# Properties predicted by machine learning for possibly hypothetical materials

crystal	symmetry	theory	n at 589 nm
Ag1 Ca2 La1 Te4	P2/m, #10	ML-r2SCAN+rVV10 shifted to the HSE06 gap	3.12
Fr2CrF5	P6222	ML-r2SCAN+U shifted to the HSE06 gap	1.54